Surrogate-model predictions

estimated r²SCAN+rVV10 predicts that NbSe2(0001) (P63/mmc) on Cu2CdSiS4(110) (Pmn21) (remark: this method failed a lab check: work of separation) has a work of interfacial separation of 0.34 J/m^2.
estimated r²SCAN+rVV10 gives the C(001) (diamond type)–W(110) interface (remark: this method failed its lab check) a work of separation (WoS) of 4.12 J/m^2.
estimated r²SCAN+rVV10 gives Si2CN4(100) (Aea2) on Li2CN2(101) (I4/mmm) a work of interfacial separation of 1.43 J/m^2.
estimated r²SCAN+rVV10 predicts that TiTe2(0001) (P-3m1) on K2Se3(110) (Cmc21) (remark: this method failed a lab check: work of separation) has a work of interfacial separation of 0.27 J/m^2.
estimated r²SCAN+rVV10 gives Pnnm Pd2B(101) on R-3m Sr3V2O8(01-12) (remark: this method failed a lab check: work of separation) a work of interfacial separation of 0.67 J/m^2.
estimated r²SCAN+rVV10 predicts that WSi2(110) (I4/mmm) on La2TiO5(001) (Pnma) (remark: this method failed a lab check: work of separation) has a work of interfacial separation of 1.7 J/m^2.
estimated r²SCAN+rVV10 gives KCl(110) (Fm-3m) on Ta2O5(100) (C2/c) a work of interfacial separation of 0.45 J/m^2.
estimated r²SCAN+rVV10 gives Fm-3m ThP(100) on Fm-3m NaCl(100) (remark: this method failed a lab check: work of separation) a work of interfacial separation of 0.28 J/m^2.
estimated r²SCAN+rVV10 gives IrSi(010) (Pnma) on Ta2Si(101) (I4/mcm) a work of interfacial separation of 4.15 J/m^2.
estimated r²SCAN+rVV10 predicts that the lithiophosphate-type Li3PO4(110)–AgMg(110) interface (remark: this method failed a lab check: a work of adhesion's change between two substrates) has a work of separation (WoS) of 0.57 J/m^2.
estimated r²SCAN+rVV10 gives Pnma Fe3C(010) on P63/mmc Ti2AlN(0001) a work of interfacial separation of 4.92 J/m^2.
estimated r²SCAN+rVV10 predicts that RhSi(111) (P213) on CoSi2(111) (Fm-3m) has a work of interfacial separation of 4.01 J/m^2.
estimated r²SCAN+rVV10 gives Ir3Si(001) (I4/mcm) on TaSb2(10-1) (C2/m) a work of interfacial separation of 2.79 J/m^2.
estimated r²SCAN+rVV10 predicts that W(110) (Im-3m) on ZrTe2(0001) (P-3m1) has a work of interfacial separation of 1.42 J/m^2.
estimated r²SCAN+rVV10 gives Rh2P(100) (Fm-3m) on Pd4Se(100) (P-421c) a work of interfacial separation of 3.58 J/m^2.
estimated r²SCAN+rVV10 gives Mo3Ge(100) (Pm-3n) on Sc2O3(100) (Ia-3) (remark: this method failed a lab check: work of separation) a work of interfacial separation of 1.9 J/m^2.